# Values estimated by a neural network (not calculations)

SmW2SbO9 (space group C2/c) by ML-r2SCAN => distance to the next conduction band 0.02 eV
Y2Al4S9 (space group Fmm2) by ML-r²SCAN+rVV10 => distance to the next conduction band 0.08 eV
Mg3Ga2Au3F19 (space group C2/c) by ML-r2SCAN => distance to the next conduction band 0.02 eV
BaFe2SnMoO9 (space group P-1) by ML-r2SCAN => distance to the next conduction band 0.12 eV
TlCaVS4 (space group P2_1/m) by ML-r²SCAN+rVV10 => distance to the next conduction band 0.09 eV
calcium amidoborane (space group C2) by ML-r²SCAN+rVV10 => distance to the next conduction band 1.34 eV
Ba2ZnP2 (space group Cmc21) by ML-r²SCAN+rVV10 => distance to the next conduction band 0.57 eV
Cs2BiCuCl6 (space group Fm-3m) by ML-r²SCAN+rVV10 => distance to the next conduction band 2.01 eV
TiV2O7 (space group Pa-3) by ML-r2SCAN => distance to the next conduction band 0.04 eV
Ca2SnO4 (space group Cccm) by ML-r2SCAN => distance to the next conduction band 1.66 eV
KLiSmTaO5 (space group P4/nmm) by ML-r2SCAN => distance to the next conduction band 0.70 eV
BaY2S4 (space group P-4n2) by ML-r²SCAN+rVV10 => distance to the next conduction band 0.15 eV
NdLu2NbO8 (space group P2_1) by ML-r2SCAN => distance to the next conduction band 0.05 eV
Sr2Sn2Bi2H12O15 (space group C2/c) by ML-r2SCAN => distance to the next conduction band 0.13 eV
BaTb2O4 (space group C2/m) by ML-r2SCAN => distance to the next conduction band 0.79 eV
Cs3AgBe2Cl8 (space group P-3m1) by ML-r2SCAN => distance to the next conduction band 1.06 eV
Hg3SnP2F6 (space group P-3m1) by ML-r²SCAN+rVV10 => distance to the next conduction band 1.09 eV
Cs4PdSe2O8 (space group P-1) by ML-r²SCAN+rVV10 => distance to the next conduction band 1.14 eV
ordered SiTe0.5S1.5 (space group C2/m) by ML-r²SCAN+rVV10 => distance to the next conduction band 0.56 eV
B3H5LiOSe2 (space group P21/c) by ML-r²SCAN+rVV10 => distance to the next conduction band 0.00 eV
KMoO3 (space group P-1) by ML-r2SCAN => distance to the next conduction band 0.15 eV
SrPb2Se3 (space group Immm) by ML-r²SCAN+rVV10 => distance to the next conduction band 0.38 eV
BaLaMgTaO6 (space group F-43m) by ML-r2SCAN => distance to the next conduction band 0.04 eV
Ba6Er2Ga4O15 (space group P2/c) by ML-r2SCAN => distance to the next conduction band 0.42 eV
P11H26Se10N11 (space group R-3) by ML-r²SCAN+rVV10 => distance to the next conduction band 0.07 eV
yttrium oxytungstate (space group Cmc2_1) by ML-r2SCAN => distance to the next conduction band 0.05 eV
Li3CaCuS3 (space group R3m) by ML-r2SCAN => distance to the next conduction band 0.97 eV
Na5ErMo4O16 (space group I4_1/a) by ML-r2SCAN => distance to the next conduction band 0.01 eV
Fr3Rb4KBr8 (space group R-3m) by ML-r2SCAN => distance to the next conduction band 0.95 eV
Rb4Sc2HgP4 (space group Cc) by ML-r²SCAN+rVV10 => distance to the next conduction band 0.14 eV
Sn24H18Cu2I2N4O3 (space group C2) by ML-r²SCAN+rVV10 => distance to the next conduction band 0.12 eV
RbY(SO3)Cl2 (space group P-1) by ML-r2SCAN => distance to the next conduction band 0.06 eV